According to ML-r2SCAN with HSE06 band edges, S vacancy in Cd3HgS4 [Pmn21] (in the growth that favours it most) (remark: further charges may be stable) has a defect formation energy with EF halfway between the VBM and CBM of 1.48 eV.

According to ML-r2SCANh, a neutral N vacancy in Pu3NpH4CN3 [Pmn21] (N-rich) has an energy of formation of 2.21 eV.

According to ML-r2SCAN meta-GGA, the (120) face of triclinic Mo2Nb3GdK4O18 [P1] has a surface energy σ of 0.60 J m-2.

At the ML-r2SCAN+rVV10 level, I4/mmm MoSi2(101) on F-43m LiAlGe(110) (remark: this method failed a lab check) shows an ideal work of separation of 1.98 J m-2.

According to ML-r2SCAN+rVV10 with HSE06 band edges, Sb vacancy in Na9Ag6Sb5 [Ima2] (in the growth that favours it most) (remark: further charges may be stable) has a defect formation energy with EF halfway between the VBM and CBM of 1.51 eV.

At the ML-r2SCAN+U level, monoclinic Co2Rb6O7 [P2_1/c] shows a hole mass of 28.0 m_0.

According to ML-r2SCAN meta-GGA, the HfGe2/ZnO(000-1) contact has an interfacial energy of -3.02 J m-2.

At the ML-r2SCAN with HSE06 band edges level, YAu on GaN(000-1) (remark: this method failed a lab check) shows an Ec − EF at the interface of 0.54 eV.

According to ML-r2SCAN meta-GGA, triclinic Nb16Sr3O32 [P-1] has a formation enthalpy of -2.85 eV/atom.

At the ML-r2SCAN meta-GGA level, the (001) face of tetragonal Sn2Y2Ba [P4/nmm] shows a surface energy σ of 0.41 J m-2.

According to ML-r2SCAN meta-GGA, orthorhombic NiSr3O4 [Pmmm] has an electron effective mass m* of 1.24 m_0.

According to ML-r2SCAN meta-GGA, tetragonal Mo5VTi2 [I4/mmm] has a modulus of rigidity (G) of 47.6 GPa.

At the ML model of a dielectric-dependent hybrid+SOC level, BiAlO3/LaAl0.5Sc0.5O3 on BaTiO3(001) (remark: this method failed a lab check) shows a valence band offset (BiAlO3 relative to LaAl0.5Sc0.5O3) of 0.72 eV.

At the ML-r2SCAN+rVV10 level, Ir(111)/ReB2(10−10) (remark: this method failed a lab check) shows an ideal work of separation of 5.18 J m-2.

At the ML-r2SCAN meta-GGA level, a neutral O vacancy in SrFeIrO6 [P312] (O-rich) shows an energy of formation of 1.85 eV.

According to ML-r2SCAN+rVV10, the ML ZrS2/NbS2 interface has a work of separation without relaxation of 0.26 J m-2.